Properties predicted by machine learning for known or invented materials (not simulated directly).

Hf₃RhC₂(112̄0) surface in No. 194 | ML-RPBE | nitrogen adsorption energy calculated with the RPBE functional: -1.71 eV
InP/Ga₀.₃₁₂₅Al₀.₆₈₇₅As heterostructure grown on GaAs(001) | ML-HSE06 + spin-orbit coupling (remark: this method failed a lab check) | VBO (InP relative to Al₀.₆₈₇₅Ga₀.₃₁₂₅As): 0.08 eV
Mg(101̄0)/single-layer h-BN junction | ML-r2SCAN+rVV10 | unrelaxed work of adhesion: 0.20 J/m²
glassy Si₀.₃₈Ti₀.₃₆La₀.₂₆O₁.₈₇ | ML-HSE06 (remark: a learned potential made the glass) | predicted band gap including tail states: 4.64 eV